Output of a DFT surrogate for real and hypothetical materials:

[ML-r²SCAN] amorphous Nb84La9W7 (remark: a learned potential made the glass): mass density ρ_m = 8.61 g cm⁻³
[ML-r2SCAN+rVV10] amorphous magnesium aluminum yttrium oxide (Mg0.61Al0.32Y0.07O1.195) (remark: a learned potential made the glass): mass density ρ_m = 3.21 g cm⁻³